A fitted model's guesses for known or invented materials.

According to ML-r²SCAN+rVV10, amorphous As0.29Sb0.29Se0.42 (remark: a learned potential made the glass) has a dens. of 5.11 g/cm³.

According to ML-r²SCAN+rVV10, amorphous yttrium lanthanum strontium oxynitride (La/(Y+La+Sr) = 0.42, Sr/(Y+La+Sr) = 0.08, N/(N+O) = 0.28) (remark: a learned potential made the glass) has a dens. of 5.46 g/cm³.

According to ML-r²SCAN+rVV10, glassy B₂O₃-ZnO-P₂O₅ (46.2 mol% ZnO and 6.9 mol% P₂O₅, balance B₂O₃) (remark: a learned potential made the glass) has a dens. of 3.00 g/cm³.

At the ML-r²SCAN+rVV10 level, amorphous Hf0.38Al0.3La0.26Zr0.06O1.72 (remark: a learned potential made the glass) shows a dens. of 6.72 g/cm³.